These calculated values have been blurred a little, so none is exact

Formula	Space group	System	Method	Remark	Result
zircon (ZrSiO4)	-	Al in place of one Si atom next to substitutional N on the O sublattice	approximate HSE06	Al_Si–N_O(+4) has rearranged away from the named sites	thermodynamic charge transition level (+4/+3) from the valence band 1.16 eV
m-ZrO2	-	Al_Zr-Mg_Zr complex	approximate HSE06	the host may rearrange around Al_Zr–Mg_Zr(-1)	transition level above valence band (-1/-3) 1.97 eV
monoclinic HfO2	-	C_O-Sr_Hf pair	approximate HSE06	C_O–Sr_Hf(+4) may not be converged	ε(+4/+2) above the valence band maximum 2.5 eV
crystalline InGaZnO4, with Ga and Zn ordered in rows	-	N on O's site next to Sn on Ga's site	approximate HSE06	the host may rearrange around N_O–Sn_Ga(+3)	+3/+1 level, VBM-referenced 0.21 eV
zinc-blende InP	-	complex of a missing In atom and a vacant P site	approximate HSE06	-	location of ε(0/-2) above the valence band edge 0.64 eV
α-Al2O3	-	F on O's site next to interstitial H	approximate HSE06	a lower state of F_O–H_i(+3) may be missing	transition level above valence band (+3/+2) 0.23 eV
4H-SiC	P63mc	B_Si-H_i complex	approximate HSE06	at or just beyond a band edge in HSE06	location of ε(-1/-2) above the valence band edge 4 eV
α-quartz SiO2	-	Al substituting for Si and the Mg_Si substitutional defect on neighbouring sites	approximate HSE06	Al_Si–Mg_Si(-3) may not be converged	thermodynamic -2/-3 level above the valence band 4.65 eV
diamond-cubic Ge	Fd-3m	Bi on the Ge sublattice and C at a site normally held by Ge side by side	approximate HSE06	-	(+1/0) level measured from the valence band maximum 0.97 eV
Hf0.5Zr0.5O2 in hafnia's polar orthorhombic form, with Hf and Zr in alternate (001) planes	-	single Ta atom replacing Hf and an interstitial H atom side by side	approximate HSE06	-	ε(0/-1) above the valence band maximum 4.6 eV
bixbyite Y2O3	-	complex of Hf on the Y site and a Hf atom occupying an Y site	approximate HSE06	-	0/-1 level relative to the VBM 5.61 eV
zinc-blende GaAs	-	nearest-neighbour configuration of the In_Ga substitutional defect and Cu substituting for Ga	approximate HSE06	-	transition level above valence band (0/-1) 0.35 eV
wurtzite AlN	P63mc	S_N substitution next to zirconium substituting for aluminum	approximate HSE06	-	ε(0/-1) above the valence band maximum 5.6 eV
hexagonal BN	-	C_N-V_B complex	approximate HSE06	C_N–v_B can rearrange into a lower defect	E(-1/-2) − E_VBM 3.29 eV
HfSiO4	I41/amd	V_Hf-V_O pair	approximate HSE06	the host may rearrange around v_Hf–v_O(+2)	position of the +2/0 level above the VBM 1.16 eV
wurtzite GaN	P63mc	single As atom replacing N in the first coordination shell of the C-on-N substitution	approximate HSE06	-	ε(+3/+2) − E_V 0.12 eV
bixbyite Sc2O3	-	1NN complex of an interstitial H atom with a single H interstitial	approximate HSE06	-	location of ε(+2/0) above the valence band edge 3.46 eV